These calculated values have been blurred a little, so none is exact.

We report the approximate HSE06 binding energy (neutral pair from neutral constituents, positive if bound) for Al on Ti's site next to Nb on Ti's site in tetragonal SrTiO3 (I4/mcm) (remark: sensitive to the host's soft mode; the perfect host can distort, which the reference lacks) as 2.49 eV.
For the Sc_Ga–F_N pair in GaN (gallium nitride), we find the approximate HSE06 binding energy (neutral pair from neutral constituents, positive if bound) to be 0.18 eV.
Within approximate HSE06, the binding energy (neutral pair from neutral constituents, positive if bound) for F on O's site next to Si on Zr's site in monoclinic ZrO2 (P21/c) comes to 0.73 eV.
Here the binding energy (neutral pair from neutral constituents, positive if bound) for the C_i–Sn_Si pair in Si is given by approximate HSE06 as 0.58 eV.
As for the Fe_Ga–F_N pair in GaN (gallium nitride), the binding energy (neutral pair from neutral constituents, positive if bound) with approximate HSE06 comes out at 1.74 eV.
Next is the Zr_Si–N_O pair in alpha-quartz SiO2 (P3_221, no. 154), where approximate HSE06 puts the binding energy (neutral pair from neutral constituents, positive if bound) at -0.5 eV.
In this work, the binding energy (neutral pair from neutral constituents, positive if bound) for In on Ga's site next to S on N's site in wurtzite GaN (P63mc) at the approximate HSE06 level is about -0.49 eV.
